Machine-learning estimates, not calculations

crystal; functional; remark; result
P2_13 FeSi(100) on top of Fdd2 Sr3As4(010); estimated r²SCAN+rVV10; -; work of interfacial separation 1.52 J m⁻²
P-3m1 Sb2Te(0001) on top of Pnma Ca2Si(100); estimated r²SCAN+rVV10; this method failed a lab check: work of separation; work of interfacial separation 0.84 J m⁻²
Pnma NiGe(101) on top of Cmcm VB(010); estimated r²SCAN+rVV10; -; work of interfacial separation 4.37 J m⁻²
C2/m CoGe(001) on top of Pm-3m KMnF3(100); estimated r²SCAN+rVV10; this method failed a lab check: work of separation; work of interfacial separation 1.29 J m⁻²
Pnma PtSi(101) on top of P6/mmm NdGa2(0001); estimated r²SCAN+rVV10; -; work of interfacial separation 3.02 J m⁻²
Cmcm ZrSi(001) on top of Im-3m W(110); estimated r²SCAN+rVV10; -; work of interfacial separation 4.22 J m⁻²
Sb(0001) deposited on TaN(110) (rock salt type); estimated r²SCAN+rVV10; this method has passed no lab check, and failed one on pairs that react; work of separation (WoS) 1.54 J m⁻²
P6/mmm VB2(10-12) on top of Pm-3m Ni3Si(111); estimated r²SCAN+rVV10; -; work of interfacial separation 4.18 J m⁻²
Fm-3m Pt(100) on top of Pnma LaRhO3(110); estimated r²SCAN+rVV10; this method failed a lab check: work of separation; work of interfacial separation 2.38 J m⁻²
P4_2/mnm MnF2(100) on top of F-43m CuCl(110); estimated r²SCAN+rVV10; -; work of interfacial separation 0.28 J m⁻²
Fm-3m Cu(111) on top of C2/m In2Si2O7(110); estimated r²SCAN+rVV10; this method failed a lab check: work of separation; work of interfacial separation 1.29 J m⁻²
F-43m NbFeSb(110) on top of P31c Ge3N4(10-10); estimated r²SCAN+rVV10; -; work of interfacial separation 2.86 J m⁻²